## Pt$_{3}$Ni$_{2}$CuIn$_{16}$ (#12)
ML-DFT-r2SCAN results
bare plasma frequency ω$_{pl}$: 4.99 eV

## Sr$_{3}$MnBe$_{3}$Ge$_{2}$ (#189)
ML-DFT-r2SCAN results
bare plasma frequency ω$_{pl}$: 2.12 eV

## GeAs$_{4}$ (#14)
ML-DFT-r2SCAN results
bare plasma frequency ω$_{pl}$: 2.62 eV

## Al$_{2}$PdSr (#63)
ML-r2SCAN, from the Fermi surface results
average plasma frequency: 4.48 eV